Machine-learning estimates, not calculations

According to ML-predicted r²SCAN+rVV10, P63/mmc TaS2(0001) on Pm-3m K3OI(100) (remark: this method failed a lab check: work of separation) has an interfacial work of separation of 0.8 J/m^2.
At the ML-predicted r²SCAN+rVV10 level, Fd-3m LaNi2(100) on Fd-3m HfW2(110) shows an interfacial work of separation of 4 J/m^2.